Q: What does ML-r²SCAN with HSE06 band edges give for H_i in HgBe3F6 (Cm, monoclinic) (under the most favorable growth conditions for the defect) (remark: further charges may be stable)?
A: The formation energy for E_F in the middle of the band gap is 1.60 eV.

Q: What does ML-r²SCAN with HSE06's shift give for amorphous Y2O3–Ga2O3 (68 mol% Y2O3, 32 mol% Ga2O3) (remark: a learned potential made the glass; this method failed a lab check)?
A: The predicted Tauc band gap is 4.78 eV.

Task: estimate the ML-DFT (r2SCAN) result for amorphous W94Yb6 oxide (remark: a learned potential made the glass).
Answer: static dielectric constant 11.7

Task: estimate the ML-hybrid DFT (HSE06) result for C10H14CoN8O2 (P-1, triclinic).
Answer: high-frequency relative permittivity 2.69

Q: What does ML-DFT (r2SCAN) give for Li4Ag4Pd (P-3m1, trigonal)?
A: The modulus of rigidity is 19.5 GPa.

Q: What does ML-DFT (r2SCAN) give for InRuAl2 (Fm-3m, cubic)?
A: The resistivity ρ at 300 K is 18.1 μΩ·cm.

Task: estimate the ML-DFT (r2SCAN) result for AuLaAlIn (F-43m, cubic).
Answer: modulus of rigidity 19.8 GPa

Task: estimate the ML-r²SCAN+rVV10 result for the Ir (111)/ML WSSe (S side down) contact.
Answer: unrelaxed interfacial cleavage energy 1.19 J m-2

Q: What does ML-r²SCAN+rVV10 give for MnSe (Fdd2, orthorhombic) (calculated at 300 K)?
A: The k_L (no isotope scattering) is 4.1 W m-1 K-1.

Task: estimate the ML-r²SCAN+rVV10 result for the Mo (110)/ML WSe2 contact.
Answer: unrelaxed interfacial cleavage energy 1.32 J m-2

Task: estimate the ML-DFT (r2SCAN) result for an amorphous SiO2/HfO2 stack with a layer of cobalt oxide at a cation areal density of 3.6×10¹⁴ cm⁻² (remark: a learned potential made the glass; this method failed a lab check; the HfO2 is largely crystalline).
Answer: threshold voltage shift -0.183 V

Q: What does ML-r²SCAN with hybrid band edges give for amorphous Ge0.5Nb0.5O1.93N0.21 on GaN (remark: a learned potential made the glass; this method failed a lab check)?
A: The conduction-band offset ΔE_c (insulator relative to the semiconductor) is 0.97 eV.

Task: estimate the ML-DFT (r2SCAN) result for Eu4Cr4IrW10 (R-3m, rhombohedral).
Answer: modulus of rigidity 59 GPa

Q: What does ML-r²SCAN+rVV10 give for Cs5RbH6 (P-3m1, trigonal)?
A: The effective mass of electrons is 0.52 m_e.

Task: estimate the ML-DFT (r2SCAN) result for K and As on each other's sites in K2CAsPO7 (P21/m) (charge: 0).
Answer: close anti-site pair energy 2.30 eV

Task: estimate the ML-DFT (r2SCAN) result for the (100) surface plane of Bi5As (Cmmm, orthorhombic).
Answer: surface energy per unit area 0.25 J m-2

Q: What does ML-DFT (r2SCAN) give for Sn(NH3)IF (P1, triclinic)?
A: The effective mass of electrons is 0.71 m_e.

Task: estimate the ML-DFT (r2SCAN) result for ScGa4CuSnS9 (Cmc2_1, orthorhombic) (calculated at 300 K).
Answer: k_L (no isotope scattering) 1.70 W m-1 K-1

Task: estimate the ML-r²SCAN+U result for Va_O^0 in HfSnO3 (R-3, rhombohedral) (O-rich conditions).
Answer: E_form 6.05 eV

Task: estimate the ML-r²SCAN+rVV10 result for the (0001) surface plane of SnNbSe4 (P3m1, trigonal).
Answer: surface energy per unit area 0.17 J m-2

Task: estimate the ML-r²SCAN+rVV10 result for Va_Hg^0 in Al3SnHgS5 (Pmn2_1, orthorhombic) (Hg-rich conditions).
Answer: E_form 0.82 eV

Q: What does ML-r²SCAN+rVV10 with HSE06 band edges give for N_S in As2S3 (P2_1/c, monoclinic) (under the most favorable growth conditions for the defect) (remark: further charges may be stable)?
A: The formation energy for E_F in the middle of the band gap is 2.46 eV.

Task: estimate the ML-DFT (r2SCAN) result for LaFe4Sn (F-43m).
Answer: E_f 0.07 eV atom⁻¹

Q: What does ML-hybrid DFT (HSE06) give for Y3MnAlS7 (P21)?
A: The high-frequency relative permittivity is 6.10.

Q: What does ML-r²SCAN+rVV10 with HSE06 band edges give for the Hf (10-10)/ML MoSe2 contact (remark: this method failed a lab check)?
A: The n-type Schottky barrier height is 0.87 eV.

Task: estimate the ML-r²SCAN+rVV10 with HSE06 band edges result for the K (110)–SiO2 (001) (α-cristobalite structure) interface.
Answer: n-type Schottky barrier height 2.20 eV

Q: What does ML-r²SCAN+rVV10 give for the Zn (0001)–CaO (110) (rock salt type) interface (remark: this method failed a lab check)?
A: The work of separation (WoS) is 1.39 J m-2.

Task: estimate the ML-HSE06 + SOC result for In0.6875Ga0.3125As0.5625Sb0.4375/In0.9375Ga0.0625As on In0.25Al0.75Sb(001) (remark: this method failed a lab check).
Answer: valence-band offset (first layer minus the second layer) 0.22 eV

Q: What does ML-HSE06 + SOC give for In0.875Ga0.125P/In0.375Al0.1875Ga0.4375As on GaAs0.5P0.5(001) (remark: this method failed a lab check)?
A: The valence-band offset (first layer minus the second layer) is -0.40 eV.

Task: estimate the ML-DFT (r2SCAN) result for MgAlSi6GeP3 (I-42d).
Answer: B_0 84 GPa

Task: estimate the ML-hybrid DFT (HSE06) result for HgZnS2 (Cm, monoclinic).
Answer: predicted energy gap 1.54 eV

Q: What does ML-r²SCAN+rVV10 give for amorphous Ge49Te32Se19 (at.%) (remark: a learned potential made the glass)?
A: The density ρ is 5.27 g/cm³.